Q: What does ML-r2SCAN meta-GGA give for Li₅Ti₃Mn₄ZnSn₂ (P2₁/m, #11)?
A: The volume dependence of the magnetic moment, ∂ln m/∂ln V is 0.78.